Predictions of a model fitted to DFT for possibly hypothetical materials (not first-principles results):

Mg(0001) (P6_3/mmc)/Bi12GeO20(110) (I23) Schottky contact
functional: ML-r2SCAN+rVV10 with HSE06 band edges
remark: this method failed a lab check
p-type SBH: 2.74 eV

CaTi3MnTe4Se10 (P2_1, monoclinic)
functional: ML-r2SCAN shifted to the HSE06 gap
refractive index n (λ → ∞): 3.53

Ag3ZnIn (C2/m)
functional: ML-DFT (r2SCAN)
ε″(633 nm): 18.3

Li4GeO6F (I-4m2, tetragonal)
functional: ML-r2SCAN+U shifted to the HSE06 gap
ideal solar cell efficiency for a 0.5 μm thick absorber with direct absorption only: 0.2 %